At the ML-r2SCAN+rVV10 level, tetragonal Be2TeSe in P41212, No. 92 shows an estimated energy band gap of 2.8 eV.
At the ML-r2SCAN meta-GGA level, amorphous Co61W25P14 (remark: a learned potential made the glass; the modulus is about 15% above a fully relaxed glass's) shows a Young's modulus of 192 GPa.
According to ML-r2SCAN with HSE06 band edges, the Pd2Ga/InGaAs2(001) interface (remark: this method failed a lab check) has an electron barrier height of 0.1 eV.
According to ML-r2SCAN+rVV10, amorphous Sb65Sr35 oxynitride with 60% N (remark: a learned potential made the glass) has a formation energy per atom of -1.1 eV atom⁻¹.
At the ML-r2SCAN meta-GGA level, orthorhombic Hf2Nb2Sn in Amm2, No. 38 shows an E_f of -0.2 eV atom⁻¹.
According to ML-DFT (PBEsol), monoclinic RbCd8Ga3Ag16 in Cm, No. 8 has a rigidity modulus of 23 GPa.
At the ML-r2SCAN meta-GGA level, hexagonal TiAuZn4 in P6/mmm, No. 191 shows a plasma frequency ωp of 4.3 eV.
At the ML-DFT-LDA level, orthorhombic Ti9Ge2Ir3Pd8 in C222, No. 21 shows an estimated energy band gap of 0.0 eV.